Estimated by a model fitted to DFT

CaF2 (Fm-3m, #225), In hopping between interstitial positions, fluorite-type, triply positive by surrogate r2SCAN meta-GGA => migration barrier 2.39 eV